LiLa2CuSe4 [R-3m, no. 166] by ML-DFT (r2SCAN) → predicted minimum direct energy gap 1.8 eV
TlLiCoS3 [Cmcm, no. 63] by ML-hybrid DFT (HSE06) → predicted minimum direct energy gap 1.7 eV
ZnAu2Br8 [C2/m] by ML-r²SCAN+rVV10 → predicted minimum direct energy gap 1.1 eV
N13H8F2O [C2/c, no. 15] by ML-hybrid DFT (HSE06) → predicted minimum direct energy gap 3.7 eV